Estimates, from a fitted model

# ML-estimated energy gap [eV]; ML-estimated bulk modulus B [GPa]; ML-estimated formation enthalpy [eV/atom]
BaFS3 = 2.54 27 -1.7
ScWN3 = 1.74 140 -1.0
AsOCl (No. 14) = 4.17 14 -1.1
NiTe0.88PbS1.12O6 = 3.31 56 -1.3
AlAu0.25B0.75O3 = 3.59 170 -2.8
CsSn0.1Ge0.9Br3 = 2.36 14 -1.3
FeBi0.5Sb1.5Se = 0.25 53 -0.25
Sc0.2Ga1.8O3 = 5.05 190 -2.4
Rb2Hg3Ge2O0.08Se7.92 = 1.99 21 -0.58
Cd4As2Cl3 = 1.91 38 -0.74
Li2W0.3Mo1.7O7 = 3.47 41 -2.2
Li0.1Zn0.5Ga0.9Ge1.5N3 = 3.14 160 -0.46
Cr3(NI4)2 = 1.10 18 -0.31
ZnIn2Se3.48Te0.52 = 1.75 37 -0.68
Sc1.65Cr0.35Te3 = 0.25 43 -1.2
Gd1.99Ba0.01O2S = 4.66 120 -3.6
LiAl0.05Ga0.95Se2 = 3.27 43 -1.1
ZnHg3(OCl2)2 = 2.79 32 -0.9
SrBe2Sb2 = 0.75 54 -0.46
CoI1.8Br0.2 = 3.16 14 -0.37
AgEu3P2Se10 = 1.44 41 -1.0
KRb2LaBeBr8 = 5.22 14 -2.0
Cs3Sb1.9Au0.1Cl9 = 2.60 13 -1.6
BeCs2Se8Sn3 (No. 19) = 2.03 18 -0.78